Values estimated by a neural network for materials that may not exist:

Task: estimate the ML-r²SCAN+rVV10 result for Pt6Si5(001) deposited on MnF2(100).
Answer: shortest interfacial contact distance 1.7 angstrom

Task: estimate the ML-r²SCAN result for monoclinic Ga2CoV3 (space group Pc).
Answer: V/N 13 A^3/atom

Q: What does ML-HSE06 give for Nd2Zr3O8Cl2 (space group Pbcn) (remark: 4f levels left out)?
A: The estimated E_g (direct) is 5.8 eV.

Q: What does ML-r²SCAN give for monoclinic GaBeAgSe3 (space group Cm)?
A: The α_h is 0.8.

Task: estimate the ML-r²SCAN+rVV10 result for monoclinic SnCaGeSeS3 (space group P21/m).
Answer: phonon free energy F_ph(1000 K) -405 meV/atom

Q: What does ML-r²SCAN give for a neutral Ti vacancy in TiB2 (space group P6/mmm) (Ti-rich)?
A: The defect formation energy without geometry optimisation is 6 eV.

Task: estimate the ML-r²SCAN+rVV10 result for Y2Ti (space group P4/nmm).
Answer: spectral reflectance R(λ) at 550 nm 53 %

Q: What does ML-r²SCAN give for LaAuZn2Al (space group Imm2)?
A: The cohesive energy E_c including the spin-orbit interaction is 3.4 eV atom⁻¹.

Task: estimate the ML-r²SCAN result for tetragonal Au2Pd6Zn (space group P42/mnm).
Answer: spectral reflectance R(λ) at 650 nm 65 %

Task: estimate the ML-r²SCAN shifted to the HSE06 gap result for NaYTa4O12 (space group P21/c).
Answer: estimated excess of the optical onset over the energy gap 0.18 eV

Q: What does ML-r²SCAN+rVV10 give for monoclinic RhMn2Ti4Se16 (space group Cm)?
A: The electrical resistivity times electron MFP is 63 ×10⁻¹⁶ Ω m².

Task: estimate the ML-r²SCAN result for Ba21Li7Th7Mg7Os3 (space group R-3m).
Answer: volume-specific absorption cross-section σ_abs/V of a small sphere in H₂O (700–1350 nm) 6.7 μm²/μm³

Q: What does ML-r²SCAN give for tetragonal Ag32Al21Ge3 (space group I4/mmm)?
A: The lowest plasmon frequency is 11 eV.

Q: What does ML-r²SCAN with HSE06 band edges give for the Fe3Pt/Cd2SeTe(001) interface (remark: this method failed a lab check)?
A: The E_F − E_v at the interface is 0.9 eV.

Q: What does ML-r²SCAN+rVV10 give for tetragonal Mg3Sc2 (space group I4/mmm)?
A: The cohesive energy per atom is 2.8 eV atom⁻¹.

Q: What does ML-r²SCAN shifted to the HSE06 gap give for tetragonal Cu2EuRaS2F2 (space group P4/nmm)?
A: The refractive index for 589 nm light polarised parallel to the c-axis is 2.3.